{"formula": "HfO2–SiO2–Al2O3–Ta2O5 glass (64.8 mol% HfO2, 25.3 mol% SiO2, 6 mol% Al2O3, 3.8 mol% Ta2O5)", "xc": "ML-r²SCAN+rVV10", "remark": "a learned potential made the glass", "formation energy relative to the pure elements [eV/atom]": -3.4}
{"formula": "amorphous Bi51Ba49 oxide", "xc": "ML-r²SCAN+rVV10", "remark": "a learned potential made the glass", "formation energy relative to the pure elements [eV/atom]": -2.0}